YMg2In (space group #216) by ML-r²SCAN → room-temperature resistivity 18.3 μΩ-cm
Y3Al13Si3Ge (space group P-4m2) by ML-r²SCAN → room-temperature resistivity 18.8 μΩ-cm
SrRh2Ga2 (space group #139) by ML-r²SCAN → room-temperature resistivity 21.0 μΩ-cm
ScGa2 (space group Fd-3m) by ML-r²SCAN → room-temperature resistivity 26.6 μΩ-cm
TbCo2Ni3 (space group #65) by ML-r²SCAN → room-temperature resistivity 14.9 μΩ-cm
YCoGe (space group #194) by ML-PBEsol → room-temperature resistivity 64 μΩ-cm
BaCaGe3 (space group I4mm) by ML-PBEsol + SOC → room-temperature resistivity 52 μΩ-cm
YFeGa2 (space group #63) by ML-r²SCAN → room-temperature resistivity 49 μΩ-cm
La2Sc3Ge4 (space group P21/c) by ML-PBEsol → room-temperature resistivity 197 μΩ-cm
Mn5Si3 (space group #229) by ML-r²SCAN → room-temperature resistivity 77 μΩ-cm
Mg2ZnGa3 (space group #194) by ML-r²SCAN → room-temperature resistivity 15.2 μΩ-cm
VTc (space group Fm-3m) by ML-r²SCAN → room-temperature resistivity 8.1 μΩ-cm